1. cubic La32SiN31 (Pm-3m): ML-r2SCAN meta-GGA bulk resistivity at room temperature 114 μΩ-cm
2. monoclinic Ti7N4 (C2/m): ML-GGA-PBEsol bulk resistivity at room temperature 51 μΩ-cm
3. cubic Co3Ga (Pm-3m): ML-r2SCAN meta-GGA bulk resistivity at room temperature 12 μΩ-cm
4. tetragonal GeIn (P4/mmm): ML-r2SCAN meta-GGA bulk resistivity at room temperature 13 μΩ-cm